Estimated by a model fitted to DFT

ML-estimated r²SCAN+rVV10 predicts that Cmc21 Rb2S3(100) on Fd-3m La2Hf2O7(110) has an interfacial work of separation of 0.5 J m⁻².
ML-estimated r²SCAN+rVV10 gives hexagonal TiB2(0001) on a trigonal MgBr2(0001) substrate (remark: this method failed a lab check: work of separation) an interfacial work of separation of 0.32 J m⁻².
ML-estimated r²SCAN+rVV10 predicts that Fm-3m CaF2(110) on P63/mmc LiO(11-20) has an interfacial work of separation of 1.1 J m⁻².
ML-estimated r²SCAN+rVV10 gives monoclinic Ta2Se3(10-1) on a Nowotny–Juza LiZnP(110) substrate (remark: this method failed a lab check: work of separation) an interfacial work of separation of 0.42 J m⁻².
ML-estimated r²SCAN+rVV10 predicts that L12 NbRh3(111) on a B2 PrHg(111) substrate has an interfacial work of separation of 3.18 J m⁻².
ML-estimated r²SCAN+rVV10 gives P63/mmc RhTe(10-11) on Immm K2PtS2(011) (remark: this method failed a lab check: work of separation) an interfacial work of separation of 0.55 J m⁻².
ML-estimated r²SCAN+rVV10 predicts that cubic YMg(100) on a tetragonal LaCuOSe(100) substrate (remark: this method failed a lab check: work of separation) has an interfacial work of separation of 2.12 J m⁻².